Rough figures, taken from calculations and perturbed at random

monoclinic HfO2 in P21/c, Al on Hf's site next to interstitial Li by approximate HSE06 => +1/0 thermodynamic level below the CBM 5.23 eV